- aluminum containing dissolved thallium at 650 kelvin: ML-r2SCAN free energy of solute segregation to grain boundaries -0.75 eV
- Tc in Pt at 850 K: ML-r2SCAN free energy of solute segregation to grain boundaries 0.02 eV
- aluminum containing dissolved zirconium at 850 kelvin: ML-r2SCAN free energy of solute segregation to grain boundaries -0.42 eV
- Br in Al at 800 K: ML-r2SCAN free energy of solute segregation to grain boundaries -1.60 eV
- O in Ni at 900 K: ML-r2SCAN free energy of solute segregation to grain boundaries -1.26 eV
- ruthenium containing dissolved bromine at 900 kelvin: ML-r2SCAN free energy of solute segregation to grain boundaries -1.53 eV
- silver containing dissolved iodine at 450 kelvin: ML-r2SCAN free energy of solute segregation to grain boundaries -0.67 eV
- copper containing dissolved tellurium at 700 kelvin: ML-r2SCAN free energy of solute segregation to grain boundaries -0.93 eV
- titanium containing dissolved ruthenium at 500 kelvin: ML-r2SCAN free energy of solute segregation to grain boundaries -0.54 eV
- gold containing dissolved platinum at 500 kelvin: ML-r2SCAN free energy of solute segregation to grain boundaries -0.06 eV
- gold containing dissolved lithium at 850 kelvin: ML-r2SCAN free energy of solute segregation to grain boundaries -0.08 eV
- platinum containing dissolved chromium at 800 kelvin: ML-r2SCAN free energy of solute segregation to grain boundaries 0.08 eV
- aluminum containing dissolved phosphorus at 450 kelvin: ML-r2SCAN free energy of solute segregation to grain boundaries -0.61 eV
- molybdenum containing dissolved scandium at 550 kelvin: ML-r2SCAN free energy of solute segregation to grain boundaries -0.53 eV
- titanium containing dissolved bromine at 500 kelvin: ML-r2SCAN free energy of solute segregation to grain boundaries -0.55 eV
- molybdenum containing dissolved hydrogen at 450 kelvin: ML-r2SCAN free energy of solute segregation to grain boundaries -0.91 eV